# Machine-learning estimates

Calculations on Sr3Rh13B2 in P6/mmm with ML-r2SCAN yield a ρλ along the worst axis of 14.8 ×10⁻¹⁶ Ω m².
Calculations on Ge3OsSeO2 in P1 with ML-r2SCAN+rVV10 yield a B of 56 GPa.